Formula, Method, Remark, W_sep [J/m²]
hexagonal Zr5Si3(10-10)/pyroxene-type BiGaO3(100), ML-r2SCAN+rVV10, this method failed a lab check, 3.50
orthorhombic YF3(010)/cubic KZnF3(100), ML-r2SCAN+rVV10, this method failed a lab check, 0.71
P63/mmc Zr(0001) on P-43m Cu3VSe4(100), ML-r2SCAN+rVV10, this method failed a lab check, 2.33
trigonal BaMg2Bi2(0001)/rhombohedral Bi2Te3(0001), ML-r2SCAN+rVV10, this method failed a lab check, 0.42
cubic BaZrO3(100)/cubic PbS(100), ML-r2SCAN+rVV10, this method failed a lab check, 1.26
P6/mmm LaZn5(0001) on F-43m InP(110), ML-r2SCAN+rVV10, this method failed a lab check, 1.62
I4/mcm W5Si3(110) on I-42m Cu2ZnSiTe4(001), ML-r2SCAN+rVV10, this method failed a lab check, 1.90
fcc Pt(111)/orthorhombic FeSe2(010), ML-r2SCAN+rVV10, this method failed a lab check, 2.16
hexagonal SrIn2P2(10-10)/cubic TiC(100), ML-r2SCAN+rVV10, this method failed a lab check, 0.87
rhombohedral MgPSe3(0001)/trigonal HfTe2(0001), ML-r2SCAN+rVV10, this method failed a lab check, 0.24
2H-AgAlO2(11-20)/hexagonal ZnO(11-20), ML-r2SCAN+rVV10, this method failed a lab check, 1.60
P6/mmm LaGa2(10-11) on Amm2 KNbO3(100), ML-r2SCAN+rVV10, this method failed a lab check, 0.91